In6YBr10 [P-1]; ML-DFT-HSE06; predicted energy band gap 1.46 eV